Estimates for ideal, clean interfaces

estimated r2SCAN+rVV10 run on W2B (211) [I4/mcm]/BaZrO3 (110) [Pm-3m] junction (remark: this method failed a lab check: work of separation) finished: work of separation W_sep = 1.94 J/m2
estimated r2SCAN+rVV10 run on Pd2Si (0001) [P-62m]/Y4C5 (010) [Pbam] junction finished: work of separation W_sep = 3 J/m2
estimated r2SCAN+rVV10 run on Gd2BiO2 (001) [I4/mmm]/Ta6S (001) [C2/c] junction finished: work of separation W_sep = 3.09 J/m2
estimated r2SCAN+rVV10 run on ZrB12 (100) [Fm-3m]/InPO4 (011) [Cmcm] junction (remark: this method failed a lab check: work of separation) finished: work of separation W_sep = 2.06 J/m2
estimated r2SCAN+rVV10 run on TbMg (100) [Pm-3m]/TiO2 (112) [I41/amd] junction (remark: this method failed a lab check: work of separation) finished: work of separation W_sep = 3.05 J/m2
estimated r2SCAN+rVV10 run on P63/mmc Dy(10-11) on Pm-3n Nb3Sn(111) finished: work of separation W_sep = 2.91 J/m2
estimated r2SCAN+rVV10 run on film of Sr (111) on GaN (11−20) (wurtzite type) (remark: this method failed its lab check) finished: work of separation W_sep = 1.7 J/m2
estimated r2SCAN+rVV10 run on TiN (100) [Fm-3m]/TaO2 (100) [P42/mnm] junction finished: work of separation W_sep = 1.63 J/m2
estimated r2SCAN+rVV10 run on Sr2In2O5 (100) [Ima2]/ZnTe (110) [F-43m] junction finished: work of separation W_sep = 1.56 J/m2
estimated r2SCAN+rVV10 run on Bi3Se4 (0001) [R-3m]/Zr5Te4 (110) [I4/m] junction finished: work of separation W_sep = 0.79 J/m2
estimated r2SCAN+rVV10 run on HfZrO4 (110) [P-1] [baddeleyite (110)]/LaCuO2 (11-20) [R-3m] junction finished: work of separation W_sep = 1.52 J/m2
estimated r2SCAN+rVV10 run on K3P (10-10) [P63/mmc]/MnF2 (100) [P42/mnm] junction finished: work of separation W_sep = 0.85 J/m2
estimated r2SCAN+rVV10 run on Cmcm CaAg(010) on Pm-3m MgAu(110) finished: work of separation W_sep = 1.53 J/m2
estimated r2SCAN+rVV10 run on Li3Sb (111) [Fm-3m]/SrAgP (10-10) [P63/mmc] junction finished: work of separation W_sep = 0.94 J/m2
estimated r2SCAN+rVV10 run on film of Re (0001) on Ti2N (101) (anti-rutile type) (remark: this method has passed no lab check, and failed one on pairs that react) finished: work of separation W_sep = 3.87 J/m2
estimated r2SCAN+rVV10 run on I4/mmm Hf3Te2(001) on Fm-3m Ni(100) finished: work of separation W_sep = 1.55 J/m2